Machine-learning estimates, not calculations

Calculations on the Al_{Hf}-Fe_{Hf} associate in monoclinic hafnium oxide with surrogate HSE06 hybrid DFT (remark: shallow levels aren't counted) yield a transition level above valence band (-2/-3) of 3.57 eV.

With estimated HSE06 hybrid DFT, we obtain for the Al_{Si}-F_{i} associate in 4H-silicon carbide (remark: shallow levels aren't counted) a transition level above valence band (0/-2) of 1.59 eV.